Estimated by a model fitted to DFT

ferroelectric orthorhombic HfO2, C–Li defect pair (C_{Hf}–Li_{i}); ML-estimated HSE; complex binding energy for neutral pair from neutral constituents (isolated defects minus complex) 2.67 eV